| Formula | Symmetry | Case | Theory | Work function [eV] |
|---|---|---|---|---|
| Hf₈Ba₃N₁₂ | P3̄m1 | (0001) facet | ML-r²SCAN | 2.70 |